Surrogate-model predictions

compound, method, remark, ideal work of separation [J/m²]
cubic LaMg(100)/orthorhombic PtGeSe(010) junction, surrogate r2SCAN+rVV10, this method failed a lab check: work of separation, 2.2
P63/mmc Zn(0001) on Fm-3m PbTe(110), surrogate r2SCAN+rVV10, this method failed a lab check: work of separation, 0.62
hexagonal Nb₂AlC(0001)/cubic SrHg(110) junction, surrogate r2SCAN+rVV10, -, 2.28
Fm-3m Th(100) on Fddd TiSi2(001), surrogate r2SCAN+rVV10, -, 2.75
rhombohedral Ca₂PI(0001)/hexagonal CdSe(112̄0) junction, surrogate r2SCAN+rVV10, -, 0.3
hexagonal V₂AlC(0001)/rock-salt NiO(100) junction, surrogate r2SCAN+rVV10, this method failed a lab check: work of separation, 1.64
Pnma Ni2Ge(100) on P63/mmc Ti3Al(10-10), surrogate r2SCAN+rVV10, -, 3.8
trigonal Ti₂O(101̄0)/aragonite-type NdBO₃(011) junction, surrogate r2SCAN+rVV10, this method failed a lab check: work of separation, 2.26
CsCl-type NdCd(100)/rock-salt NdS(100) junction, surrogate r2SCAN+rVV10, -, 1.22
tetragonal ZnSnP₂(100)/perovskite KMgH₃(100) junction, surrogate r2SCAN+rVV10, -, 1
cubic GaSb(100)/cubic GaAs(100) junction, surrogate r2SCAN+rVV10, -, 1.07
P2/c MgWO4(010) on P-31m CaSb2O6(11-20), surrogate r2SCAN+rVV10, -, 1.42
cubic YPt₃(100)/cubic TiNiSn(110) junction, surrogate r2SCAN+rVV10, this method failed a lab check: work of separation, 4.2
orthorhombic Zn₂SnO₄(001) [spinel (100)]/tetragonal AlInAs₂(100) [zincblende (110)] junction, surrogate r2SCAN+rVV10, -, 1.79
P4/mmm PdHg(111) on Fm-3m Cu(110), surrogate r2SCAN+rVV10, -, 2.81
cubic ThN(100)/orthorhombic BaBr₂(100) junction, surrogate r2SCAN+rVV10, this method failed a lab check: work of separation, 0.65